According to ML-r2SCAN+rVV10, amorphous silicon potassium sodium oxide (K/(Si+K+Na) = 0.3, Na/(Si+K+Na) = 0.21) (remark: a learned potential made the glass) has a density of 2.35 g/cm³.